Note: every value here is a machine-learned estimate of the named method's result; none was calculated or measured. Some random noise has been added.

Modelling Sb(Ti)-Alᵢ in rutile TiO₂ (No. 136) with estimated HSE06, one finds that the association energy (neutral pair from neutral constituents, positive means attraction) is about 0.0 eV.
For the (Hf_i–Na_i) defect complex in disilicon dinitride oxide (Cmc2_1), we find the estimated HSE06 binding energy (positive if they attract) (between neutral defects) to be 1.3 eV.
Entry for the beryllium-selenium pair (Be_Hf–Se_O) in ferroelectric orthorhombic hafnium oxide: estimated HSE06 binding energy (positive if they attract) (between neutral defects) = about 3.1 eV.
With the estimated HSE06 functional, the binding energy E$_{b}$ (positive if bound) for neutral pair from neutral constituents for bromine replacing arsenic complexed with an interstitial nitrogen atom in zinc-blende AlAs works out to 2.0 eV.
What does estimated HSE06 give for the binding energy Eb for neutral pair from neutral constituents (isolated defects minus complex) of a Ti–Ti defect pair (Ti_C–Ti_C) in cubic diamond (C)? about 1.4 eV.
For reference, the estimated HSE06 binding energy (positive if they attract) (between neutral defects) for a Ru dopant on a Ga site complexed with S in an interstitial position in GaP (gallium phosphide) is about 1.1 eV.
